In place of calculations or measurements, all entries below give a machine-learned model's estimate of what the named method would yield. Some random noise has been added.

System: Ru(0001) on BaO-terminated BaZrO₃(001) with chlorine at a coverage of 0.12 ML between them (remark: not checked against measurements); functional: ML-estimated r²SCAN; relaxed separation work: 0.2 J/m2.
Note that the ML-estimated r²SCAN segregation energy for a single carbon atom replacing Si at the interface of Yb (fcc) on Si(001) (remark: an idealized interface) is -0.1 eV.
Here the solute segregation energy (energy with the dopant at its preferred interface site less that with it in the semiconductor) for one palladium atom in an interstitial position placed at the RhSi-on-Ge(001) interface (remark: an idealized interface) is given by ML-estimated r²SCAN as -1.64 eV.
We consider vanadium at the Ti position paired with a Ti vacancy in anatase TiO2 (I41/amd, #141), for which the ML-estimated HSE binding energy for neutral pair from neutral constituents (positive if bound) is about 3.49 eV.
With exchange and correlation described by ML-estimated HSE, the pair binding energy for neutral pair from neutral constituents (energy released on pairing) for interstitial Ag next to interstitial Li in diamond cubic Si (Fd-3m) is 0.7 eV.
